Q: What does ML-r²SCAN give for AsN7O16F8 (C2) (remark: without LO-TO splitting)?
A: The highest optical phonon frequency at Γ is 1758 1/cm.

Task: estimate the ML-r²SCAN result for InHg6AsP16 (P6_3mc, hexagonal) (remark: without LO-TO splitting).
Answer: highest optical phonon frequency at Γ 466 1/cm

Task: estimate the ML-r²SCAN result for Cr5O12 (Ia-3d, cubic) (remark: without LO-TO splitting).
Answer: highest optical phonon frequency at Γ 1070 1/cm

Task: estimate the ML-r2SCANh result for PbBe15O16 (P3, trigonal) (remark: without LO-TO splitting).
Answer: highest optical phonon frequency at Γ 1044 1/cm

Task: estimate the ML-r²SCAN result for KV4Cr4O14 (P4mm, tetragonal) (remark: without LO-TO splitting).
Answer: highest optical phonon frequency at Γ 792 1/cm

Q: What does ML-r²SCAN give for Ag3CuBr8 (R-3m, rhombohedral) (remark: without LO-TO splitting)?
A: The highest optical phonon frequency at Γ is 216 1/cm.

Task: estimate the ML-r²SCAN result for Ni2C (Cmmm, orthorhombic) (remark: without LO-TO splitting).
Answer: highest optical phonon frequency at Γ 740 1/cm

Q: What does ML-r²SCAN give for Sr2Sc2Al4O11 (R3, rhombohedral) (remark: without LO-TO splitting)?
A: The highest optical phonon frequency at Γ is 878 1/cm.

Task: estimate the ML-HSEsol result for Ga2S5 (I4/m, tetragonal) (remark: without LO-TO splitting).
Answer: highest optical phonon frequency at Γ 449 1/cm

Task: estimate the ML-PBEsol+U result for strontium nickelate (C2/m, monoclinic) (remark: without LO-TO splitting).
Answer: highest optical phonon frequency at Γ 691 1/cm

Q: What does ML-r2SCANh give for Ga2GeB2O8 (P2_1/c, monoclinic) (remark: without LO-TO splitting)?
A: The highest optical phonon frequency at Γ is 1167 1/cm.

Task: estimate the ML-r2SCAN+U result for Na6Mn2SeF16 (I41/a) (remark: without LO-TO splitting).
Answer: highest optical phonon frequency at Γ 609 1/cm